CoDyFe₃ in I4mm, #107 was studied in ML-DFT (r2SCAN), where its Poisson's ratio equals 0.326. Within ML-DFT (r2SCAN), CuInIrSc in F4̄3m, #216 is found to have a P-wave velocity VP of 4.38 km s⁻¹. Rh₂Zn₃ in R3̄, #148 was studied in ML-DFT (r2SCAN), where its CIELAB lightness L* equals 79.9. Within ML-r²SCAN+U, Ca3NiSnO6 in P21 is found to have an elastic modulus c33 of 217 GPa.